formula, symmetry, system, method, remark, result
(100) Ta16V7FeRh8 surface, No. 19, -, ML-DFT (r2SCAN), -, surface energy σ 2.82 J m-2
Ag(BF4)2, No. 12, -, ML-r2SCAN+rVV10, -, hole effective mass mh* 8.8 m_0
Fe2CuMnO6, No. 5, -, ML-r2SCAN+U and HSE06, -, static k value 16.1
AlSi6Ir6Pd, P41, -, ML-DFT (r2SCAN), -, elastic shear modulus 96 GPa
(121) MgMnRhO4 surface, No. 74, -, ML-DFT (r2SCAN), -, surface energy σ 1.44 J m-2
CdZn3S4, No. 215, "P_{S} defect, under the most favorable growth conditions for the defect", ML-r2SCAN with HSE06 band edges, further charges may be stable, midgap formation energy 0.94 eV
amorphous Si76Ca17B7 oxynitride with 23% N, -, -, ML-r2SCAN with HSE06's shift, a learned potential made the glass; this method failed a lab check, predicted Tauc bandgap Eg 5.68 eV
Cu2Al2TeS3, No. 5, H_{i} defect, ML-r2SCAN with HSE06 band edges, further charges may be stable, ε(0/-1) − Ev 1.15 eV
Zn2RhO4, No. 74, -, ML-hybrid DFT (HSE06), -, predicted E_gap 0.70 eV
Ta2Ni/H-terminated diamond(110) Schottky contact, -, -, ML-DFT (r2SCAN), -, interfacial energy γ 1.80 J m-2
Ba6Ga2Si6GeAu3, No. 29, -, ML-DFT (r2SCAN), -, unscreened plasma frequency 2.20 eV
Zn(0001)–K-terminated KMgF3(001) (cubic perovskite type) interface, -, -, ML-r2SCAN+rVV10, this method failed a lab check, interfacial work of separation 0.28 J m-2
Gd2GaGeC2, No. 166, -, ML-DFT (r2SCAN), -, formation energy -0.44 eV per atom
"BaSnO3/LaYO3 interface, coherently strained to (001)-oriented LaScO3", -, -, an ML model of a dielectric-dependent hybrid + spin-orbit coupling, this method failed a lab check, CBO (LaYO3 − BaSnO3) 3.95 eV
ScRuPtAl, No. 47, -, ML-DFT (r2SCAN), -, formation energy -1.03 eV per atom
TaCo3Au2, No. 65, -, ML-DFT (r2SCAN), -, predicted E_gap 0.00 eV
Sc5W2C7, No. 65, -, ML-DFT (r2SCAN), -, bulk modulus K 190 GPa
"In0.25Ga0.75As0.1875P0.8125/In0.3125Al0.6875As0.375P0.625 interface, coherently strained to (001)-oriented GaAs", -, -, ML-HSE06 + spin-orbit coupling, this method failed a lab check, CBO (In0.3125Al0.6875As0.375P0.625 − In0.25Ga0.75As0.1875P0.8125) -0.09 eV
ZrRuSi/AlN(0001) Schottky contact, -, -, ML-r2SCAN with HSE06 band edges, this method failed a lab check, electron injection barrier 2.68 eV
BeZn2N6, Pna21, -, ML-DFT (r2SCAN), -, bulk modulus K 95 GPa
"InAsP (56.25% P)/AlAs interface, coherently strained to (001)-oriented GaSb", -, -, ML-HSE06 + spin-orbit coupling, this method failed a lab check, VBO (InAs0.4375P0.5625 − AlAs) 0.05 eV
"CdS0.3125Se0.625Te0.0625/GaSb interface, coherently strained to (001)-oriented AlAs0.375Sb0.625", -, -, ML-HSE06 + spin-orbit coupling, this method failed a lab check, CBO (GaSb − CdS0.3125Se0.625Te0.0625) 0.79 eV
barium arsenide, No. 62, -, ML-r2SCAN and r2SCAN+rVV10, -, high-frequency relative permittivity 8.6
Sr9Ti3Ga9Sn4Pd12, No. 115, -, ML-DFT (r2SCAN), -, formation energy -0.70 eV per atom
ZnNH, P4/nmm, -, ML-hybrid DFT (HSE06), -, predicted E_gap 2.52 eV
B17H20O3, P-1, -, ML-r2SCAN+rVV10, -, predicted E_gap 4.17 eV
Hg2GaAlSe4, No. 58, Dy_{Hg} defect, ML-r2SCAN with HSE06 band edges, further charges may be stable; 4f levels left out, ε(+1/0) − Ev 1.66 eV
NaAlAsH, No. 156, -, ML-DFT (r2SCAN), -, predicted E_gap 2.47 eV
RuP2(010) on a BaSnO3(100) substrate, -, -, ML-r2SCAN+rVV10 with HSE06 band edges, -, VBO (RuP2 − BaSnO3) 1.83 eV
Sc8Al8Cd7FeSe32, No. 186, "neutral V_{Se} defect, Se-rich", ML-DFT (r2SCAN), -, E_form 2.75 eV
MgZn3Si4O12, No. 225, -, ML-DFT (r2SCAN), -, high-frequency relative permittivity 3.44
Y2O2(O2), No. 164, -, ML-r2SCANh, -, static k value 10.4